Approximate values: calculated results with some random noise added.

The predicted conduction band lineup (SnWO4 measured from InGaO3) for the orthorhombic SnWO4(010)/hexagonal InGaO3(0001) heterojunction, using approximate r2SCAN+rVV10 with HSE06 band edges, is about 0.75 eV.
The predicted conduction band lineup (Y2SiO5 measured from HgCdTe2) for C2/c Y2SiO5(10-1) on P-4m2 HgCdTe2(001) [zincblende (100)], using approximate r2SCAN+rVV10 with HSE06 band edges, is 4.20 eV.
This section concerns the tetragonal InGaAs2(100) [zincblende (110)]/SnSe(100) [Pnma] heterojunction, whose conduction band lineup (InGaAs2 measured from SnSe) in approximate r2SCAN+rVV10 with HSE06 band edges is about 0.24 eV.
Note that the approximate r2SCAN+rVV10 with HSE06 band edges conduction band lineup (ScAlN2 measured from ZrO2) for the orthorhombic ScAlN2(010) [wurtzite (10-10)]/t-ZrO2(001) heterojunction is about 0.98 eV.
At the approximate r2SCAN+rVV10 with HSE06 band edges level, the conduction band lineup (InSe measured from Gd3BiO3) for P-6m2 InSe(0001) on C2/m Gd3BiO3(20-1) (remark: 4f levels left out) is -0.57 eV.
For the α-CaF2(111)/tetragonal Cu2S(102) heterojunction, the conduction band lineup (CaF2 measured from Cu2S) expected from approximate r2SCAN+rVV10 with HSE06 band edges is about 3.6 eV.
What does approximate r2SCAN+rVV10 with HSE06 band edges give for the conduction band lineup (GaN measured from GeSe) of the cubic GaN(110)/orthorhombic GeSe(100) heterojunction? about -0.12 eV.
Note that the approximate r2SCAN+rVV10 with HSE06 band edges conduction band lineup (CuAlTe2 measured from CsAuCl3) for the chalcopyrite CuAlTe2(110)/tetragonal CsAuCl3(112) heterojunction is about 1.9 eV.
The conduction band lineup (Bi2Se3 measured from DyCl3) for the rhombohedral Bi2Se3(0001)/PuBr3-type DyCl3(001) heterojunction (remark: 4f levels left out), according to approximate r2SCAN+rVV10 with HSE06 band edges, is about -1.5 eV.
Going by approximate r2SCAN+rVV10 with HSE06 band edges, the conduction band lineup (Cu2ZnGeSe4 measured from Ge) for the tetragonal Cu2ZnGeSe4(001)/cubic Ge(100) heterojunction should be -0.7 eV.
This section concerns the tetragonal CuAlSe2(101)/trigonal Er2O2Se(0001) heterojunction (remark: 4f levels left out), whose conduction band lineup (CuAlSe2 measured from Er2O2Se) in approximate r2SCAN+rVV10 with HSE06 band edges is about -0.62 eV.
The approximate r2SCAN+rVV10 with HSE06 band edges value of the conduction band lineup (ZnAl2S4 measured from HfO2) for the cubic spinel ZnAl2S4(110)/cubic HfO2(110) heterojunction is about -0.7 eV.
If approximate r2SCAN+rVV10 with HSE06 band edges is used for P63/mmc MoSe2(0001) on F-43m ZnSe(110), the resulting conduction band lineup (MoSe2 measured from ZnSe) is -0.23 eV.
System: the cubic ZnSe(110)/monoclinic As2Te3(201) heterojunction; functional: approximate r2SCAN+rVV10 with HSE06 band edges; conduction band lineup (ZnSe measured from As2Te3): about 0.5 eV.
Turning to the orthorhombic ScAlN2(110) [wurtzite (10-10)]/cubic SiC2N4(110) heterojunction, the approximate r2SCAN+rVV10 with HSE06 band edges conduction band lineup (ScAlN2 measured from SiC2N4) amounts to about -0.55 eV.
The short answer is that the approximate r2SCAN+rVV10 with HSE06 band edges conduction band lineup (AlP measured from RuSi) for the cubic AlP(110)/cubic RuSi(110) heterojunction is 0.11 eV.
